Learned estimates of DFT results for real and hypothetical materials (not calculations):

Calculations on ML tin monoxide supported on osmium(10-10) with ML-r2SCAN+rVV10 yield an unrelaxed work of separation W_sep of 2.38 J m⁻².